Surrogate-model predictions for real and hypothetical materials

monolayer HfSe2 on MoSi2(110) by ML-r2SCAN+rVV10 with HSE06 band edges (remark: this method failed a lab check) → Schottky barrier to the conduction band 0.22 eV
Y(10-10)–monolayer HfS<sub>2</sub> interface by ML-r2SCAN+rVV10 with HSE06 band edges (remark: this method failed a lab check) → Schottky barrier to the conduction band 0.38 eV
monolayer WSe2 on Cu(110) by ML-r2SCAN+rVV10 with HSE06 band edges (remark: this method failed a lab check) → Schottky barrier to the conduction band 0.63 eV
Al(110)–monolayer PtS<sub>2</sub> interface by ML-r2SCAN+rVV10 with HSE06 band edges (remark: this method failed a lab check) → Schottky barrier to the conduction band 0.97 eV
Tl(10-10)–monolayer MoSe<sub>2</sub> interface by ML-r2SCAN+rVV10 with HSE06 band edges (remark: this method failed a lab check) → Schottky barrier to the conduction band 0.39 eV
monolayer GaS on Pt(100) by ML-r2SCAN+rVV10 with HSE06 band edges (remark: this method failed a lab check) → Schottky barrier to the conduction band 1.11 eV
monolayer Bi2Te3 on Td-MoTe2 by ML-r2SCAN+rVV10 with HSE06 band edges (remark: this method failed a lab check) → Schottky barrier to the conduction band -0.20 eV
monolayer WS2 on WSi2(110) by ML-r2SCAN+rVV10 with HSE06 band edges (remark: this method failed a lab check) → Schottky barrier to the conduction band 0.52 eV